Machine-learning estimates, not calculations

[surrogate HSE06] silicon, -1 state of substitutional Ti on the Si sublattice diffusing with a Si vacancy: migration enthalpy = 1.91 eV
[ML-estimated HSE06] rutile TiO2, 1NN complex of the Sn_Ti substitutional defect with a single H interstitial (remark: shallow levels aren't counted): +1/0 charge-state transition energy above the VBM = 3.18 eV
[surrogate HSE06] InGaZnO4 [P2/m], Mn on Zn's site next to W on Ga's site, an ordered alloy: pair binding energy for a Fermi level at the valence band's top = -1.31 eV
[ML-predicted HSE06] quartz-type GeO2, Y in place of one Ge atom next to a F atom at an interstitial site (remark: shallow levels aren't counted): location of ε(0/-1) above the valence band edge = 2.16 eV
[ML-estimated HSE06] 2H-WSe2 [P63/mmc], nearest-neighbor pair of a Sn_W substitution and phosphorus in place of one tungsten atom: binding energy for E_F pinned at the conduction band's bottom = -0.62 eV
[ML-estimated HSE06] bixbyite In2O3, Sn on the In sublattice paired with an extra Co atom between lattice sites at nearest-neighbour distance: fixed-charge binding energy for Sn_In(+1) + Co_i(+2) → Sn_In–Co_i(+3) = -0.85 eV
[estimated HSE06] rhombohedral perovskite LaAlO3, S_O substitution beside a Be_La substitution: binding energy (positive if they attract) (Be_La(-1) + S_O(+4) → Be_La–S_O(+3)) = 3.23 eV
[estimated HSE06] alpha-Al2O3 [R-3c], Ge_Al-O_Al complex (remark: shallow levels aren't counted): ε(-1/-2) above the valence band maximum = 4.87 eV
[ML-predicted HSE06] fluorite CaF2, O on F's site next to interstitial Cl (remark: shallow levels aren't counted): +1/0 level, VBM-referenced = 2.61 eV
[ML-predicted HSE06] β-Si3N4, complex of the B_Si substitutional defect and interstitial Be at nearest-neighbour separation: binding energy (Fermi level at the conduction band's bottom) = -0.09 eV
[ML-HSE06] bulk 2H-WS2, nearest-neighbour pair of a single Si atom replacing W and the Li-on-W substitution: binding energy with the Fermi level at mid-gap = 0.46 eV
[surrogate HSE06] Hf0.5Zr0.5O2 in hafnia's polar orthorhombic form, with Hf and Zr in alternate (001) planes, Lu on Zr's site next to a vacancy of Hf: complex binding energy for total charge -3 = 0.05 eV
[ML-HSE06] wurtzite GaN, substitutional silicon on the gallium sublattice paired with interstitial copper: binding energy (positive if they attract) (between neutral defects) = 0.93 eV
[ML-HSE06] monoclinic HfO2, complex of an interstitial Li atom and one Li atom in an interstitial position at nearest-neighbour separation: binding energy in the neutral charge state = 0.76 eV
[ML-HSE06] fluorite CeO2, one N atom in place of a host O atom next to an extra Cr atom between lattice sites: binding energy of the complex formed via N_O(-1) + Cr_i(+2) → N_O–Cr_i(+1) = 1.14 eV
[ML-r2SCAN] SiC [P63mc], Bi_Si bound to a nearest-neighbour Si vacancy [-1], 4H: diffusion barrier = 4.22 eV
[ML-HSE06] diamond, Ni_C-Mn_i complex: binding energy of the complex formed via Ni_C(0) + Mn_i(+2) → Ni_C–Mn_i(+2) = 2.35 eV
[ML-r2SCAN] MgO [Fm-3m], Pt_i in the +2 charge state, rock-salt: hopping barrier for long-range diffusion = 1.19 eV
[ML-estimated HSE06] zinc-blende GaAs [F-43m], W substituting for Ga paired with the C_Ga substitutional defect at nearest-neighbour distance: complex binding energy for total charge 0 = 0.69 eV
[ML-estimated HSE06] diamond-cubic Ge [Fd-3m], S on Ge's site next to interstitial Fe: binding energy in the neutral charge state = 0.87 eV
[ML-HSE06] m-ZrO2, substitutional N on the O site next to Se substituting for O (remark: shallow levels aren't counted): position of the +7/+6 level above the VBM = 0.73 eV
[ML-estimated r2SCAN] ZrN [Fm-3m], Cd(N) diffusing via V(N), rock-salt: diffusion barrier = 3.58 eV
[estimated HSE06] quartz (SiO2) [P3221], Li on the Si sublattice next to N occupying one O site (remark: shallow levels aren't counted): transition level above valence band (+2/+1) = 1.61 eV
[estimated DFT-r2SCAN] Ga2O3 [C2/m, #12], interstitial vanadium diffusion, β-phase, q = +4: migration barrier = 0.97 eV
[ML-predicted HSE06] SrTiO3 [I4/mcm], F substituting O and migrating via a O vacancy with charge +3, tetragonal: long-range migration barrier = 0.59 eV
[estimated HSE06] zinc-blende InP [F-43m], As on In's site next to B on In's site: binding energy with the Fermi level at mid-gap = 0.08 eV
[estimated HSE06] 2H-AlN, Fe interstitial directly beside the Zn_Al substitutional defect: binding energy for Zn_Al(-1) + Fe_i(+1) → Zn_Al–Fe_i(0) = 0.94 eV
[ML-predicted r2SCAN] Y2O3 [Ia-3], Mn atom at an interstitial site in the +1 charge state, bixbyite: migration barrier = 0.91 eV
[ML-estimated HSE06] wurtzite ZnO, As on O's site next to Ga on Zn's site (remark: shallow levels aren't counted): +2/+1 thermodynamic level (from VBM) = 0.27 eV
[surrogate HSE06] hexagonal La2O3 [P-3m1], niobium on the lanthanum site next to an extra, interstitial manganese atom: energy released by the reaction Nb_La(-1) + Mn_i(-1) → Nb_La–Mn_i(-2) = 1.09 eV
[ML-estimated HSE06] Si2N2O [Cmc21], Te on the O sublattice next to Hf on the Si sublattice (remark: shallow levels aren't counted): ε(+1/0) − E_V = 1.59 eV
[ML-HSE06] CdTe [F-43m], interstitially diffusing Pd in charge state +1, zinc-blende: migration enthalpy = 0.42 eV